Approximate values: calculated results with some random noise added.

If approximate HSE06 is used for N_Ge or N_Si at the Si0.5Ge0.5/Si(001) interface (1.69 × 10¹⁴ atoms per square centimeter) (remark: another sort of site lies lower; the alloy is an ordered stand-in), the resulting E(impurity at interface) − E(impurity in bulk Si) is -0.16 eV.
In the case of S_Ge or S_Si at the Si0.75Ge0.25/Si(110) interface (0.6 × 10¹⁴ atoms per square centimeter) (remark: the alloy is an ordered stand-in), the E(solute at interface) − E(solute in bulk Si0.75Ge0.25) from approximate r2SCAN is -0.04 eV.
Q: What is the approximate r2SCAN E(solute at interface) − E(solute in bulk GaP) for Cu in an interfacial interstitial site of the GaP/Si(001) heterostructure (0.84 × 10¹⁴ atoms per square centimeter)? A: about -0.77 eV.
What does approximate r2SCAN give for the E(impurity at interface) − E(impurity in bulk Ge) of substitutional C on the Ge site at the GaAs/Ge(110) interface (0.73 × 10¹⁴ atoms per square centimeter)? about -0.27 eV.
The table lists the approximate r2SCAN E(impurity at interface) − E(impurity in bulk Ge) for Cl in an interfacial interstitial site of the Si0.5Ge0.5/Ge(001) heterostructure (1.55 × 10¹⁴ atoms per square centimeter) (remark: the alloy is an ordered stand-in) as about -0.2 eV.
Approximate HSE06 predicts the E(impurity at interface) − E(impurity in bulk Ge) for substitutional Sn on the Ge site at the GaAs/Ge(110) interface (1.46 × 10¹⁴ atoms per square centimeter) to be -0.10 eV.
The short answer is that the approximate HSE06 E(solute at interface) − E(solute in bulk AlN) for substitutional Se on the N site at the AlN/GaN(0001) interface (2.85 × 10¹⁴ atoms per square centimeter) is -0.75 eV.
Question: For In_Ge or In_Si at the Si0.5Ge0.5/Si(001) interface (0.84 × 10¹⁴ atoms per square centimeter) (remark: the alloy is an ordered stand-in), what is the E(solute at interface) − E(solute in bulk Si0.5Ge0.5) in approximate r2SCAN? Answer: 0.04 eV.
